Calculated results with some random noise added

m-HfO<sub>2</sub>, tin substitutional on hafnium paired with a tungsten substitutional on hafnium by approximate DFT-HSE06 -> association energy (energy cost of separating the pair) for (Sn<sub>Hf</sub>-W<sub>Hf</sub>)[2+] formed from Sn<sub>Hf</sub>[0] + W<sub>Hf</sub>[2+] 0.46 eV
cubic diamond (C), substitutional silicon atom paired with a substitutional silicon atom by approximate DFT-HSE06 -> association energy (energy cost of separating the pair) for (Si<sub>C</sub>-Si<sub>C</sub>)[0] formed from Si<sub>C</sub>[0] + Si<sub>C</sub>[0] -3.5 eV
GaN, boron substitutional on gallium paired with a calcium substitutional on gallium by approximate DFT-HSE06 -> association energy (energy cost of separating the pair) for (B<sub>Ga</sub>-Ca<sub>Ga</sub>)[−] formed from B<sub>Ga</sub>[0] + Ca<sub>Ga</sub>[−] 0.71 eV
α-quartz SiO<sub>2</sub>, carbon substitutional on silicon paired with fluorine at an interstitial site by approximate DFT-HSE06 (remark: some electrons of C_Si–F_i(-3) may be the host's own; C_Si–F_i(-3) may not be converged; C_Si–F_i can rearrange into a lower defect; some electrons of C_Si(-2) may be the host's own; the host may rearrange around C_Si(-2); F_i can rearrange into a lower defect) -> association energy (energy cost of separating the pair) for (C<sub>Si</sub>-F<sub>i</sub>)[3−] formed from C<sub>Si</sub>[2−] + F<sub>i</sub>[−] -0.77 eV
3C-SiC in F-43m, Al on Si's site next to B on C's site by approximate DFT-HSE06 (remark: Al_Si(0) may not be converged) -> association energy (energy cost of separating the pair) for neutral pair from neutral constituents 1 eV
HfZrO<sub>4</sub> in Pc, fluorine substitutional on oxygen paired with an yttrium substitutional on zirconium, ordered alloy structure by approximate DFT-HSE06 -> association energy (energy cost of separating the pair) for (F<sub>O</sub>-Y<sub>Zr</sub>)[2−] formed from F<sub>O</sub>[−] + Y<sub>Zr</sub>[−] 0.02 eV